Surrogate-model predictions for materials that may not exist (not calculations).

With ML-r²SCAN+rVV10, we obtain for amorphous 55.9ZrO2–20.4HfO2–16.1TiO2–7.5Y2O3 (mol%) (remark: a learned potential made the glass) a mass density of 6.1 g/cm³. Calculations on amorphous Ti88Ga12 oxide with ML-r²SCAN+rVV10 (remark: a learned potential made the glass) yield a mass density of 4.0 g/cm³. Calculations on amorphous Ge4Te78S18 with ML-r²SCAN+rVV10 (remark: a learned potential made the glass) yield a mass density of 5.2 g/cm³. Calculations on a-B80Ta20 with ML-r²SCAN (remark: a learned potential made the glass) yield a mass density of 8.9 g/cm³. Calculations on amorphous 91PbO–9TeO2 (mol%) with ML-r²SCAN+rVV10 (remark: a learned potential made the glass) yield a mass density of 7.9 g/cm³. With ML-r²SCAN+rVV10, we obtain for amorphous Al54Ti31Zr15 oxide (remark: a learned potential made the glass) a mass density of 3.9 g/cm³. With ML-r²SCAN+rVV10, we obtain for amorphous Ta72Ga22Bi6 oxide (remark: a learned potential made the glass) a mass density of 7.2 g/cm³. Calculations on a-Ge25Sb5Te65Se5 with ML-r²SCAN+rVV10 (remark: a learned potential made the glass) yield a mass density of 5.4 g/cm³. Calculations on amorphous 70.8In2O3–17.9Ga2O3–11.3SnO2 (mol%) with ML-r²SCAN+rVV10 (remark: a learned potential made the glass) yield a mass density of 6.6 g/cm³. With ML-r²SCAN+rVV10, we obtain for amorphous 85TiO2–15SiO2 (mol%) (remark: a learned potential made the glass) a mass density of 3.6 g/cm³. With ML-r²SCAN+rVV10, we obtain for amorphous In79B12Hf9 oxynitride with 71% N (remark: a learned potential made the glass) a mass density of 6.8 g/cm³. With ML-r²SCAN+rVV10, we obtain for amorphous 66.7HfO2–27.5ZrO2–5.8La2O3 (mol%) (remark: a learned potential made the glass) a mass density of 8.1 g/cm³. Calculations on amorphous Hf48Al28B24 oxide with ML-r²SCAN+rVV10 (remark: a learned potential made the glass) yield a mass density of 6.5 g/cm³. With ML-r²SCAN+rVV10, we obtain for a-Si0.87Al0.09B0.04O1.092N0.562 (remark: a learned potential made the glass) a mass density of 2.6 g/cm³. Calculations on amorphous Sr57B43 oxide with ML-r²SCAN+rVV10 (remark: a learned potential made the glass) yield a mass density of 3.9 g/cm³. With ML-r²SCAN+rVV10, we obtain for amorphous Al43Si29Lu17Fe11 oxide (remark: a learned potential made the glass) a mass density of 4.2 g/cm³. With ML-r²SCAN+rVV10, we obtain for amorphous 45HfO2–41GeO2–14ZrO2 (mol%) (remark: a learned potential made the glass) a mass density of 6.7 g/cm³. Calculations on amorphous Ti40Pb35Bi13La12 oxide with ML-r²SCAN+rVV10 (remark: a learned potential made the glass) yield a mass density of 6.7 g/cm³. Calculations on a-Sb12In74Te14 with ML-r²SCAN+rVV10 (remark: a learned potential made the glass) yield a mass density of 6.4 g/cm³. With ML-r²SCAN+rVV10, we obtain for a-Si0.7B0.2Sn0.1O1.382N0.345 (remark: a learned potential made the glass) a mass density of 2.7 g/cm³. Calculations on amorphous 55Al2O3–31HfO2–14ZrO2 (mol%) with ML-r²SCAN+rVV10 (remark: a learned potential made the glass) yield a mass density of 5.0 g/cm³. With ML-r²SCAN+rVV10, we obtain for amorphous Al39Hf24Zr21Si16 oxynitride with 9% N (remark: a learned potential made the glass) a mass density of 5.3 g/cm³. With ML-r²SCAN+rVV10, we obtain for amorphous 79.5SnO2–20.5Lu2O3 (mol%) (remark: a learned potential made the glass) a mass density of 7.5 g/cm³. Calculations on amorphous W52B48 with ML-r²SCAN (remark: a learned potential made the glass) yield a mass density of 14.8 g/cm³.